crystal	symmetry	functional	e⁻ polaron eff. mass [m0]
ZnH2	Ibam	ML-DFT-r2SCAN	0.60